crystal & method & remark & result \\
\hline
tetragonal MgAs4(101)/hexagonal La10Si8O3(10-10) stack & ML-r²SCAN+rVV10 & this method failed a lab check & work of separation 1.60 J/m2 \\
pyrochlore Ca2Ta2O7(100)/hexagonal WSe2(0001) & ML-r²SCAN+rVV10 with HSE06 band edges & - & valence band offset Ev(Ca2Ta2O7) − Ev(WSe2) -0.61 eV \\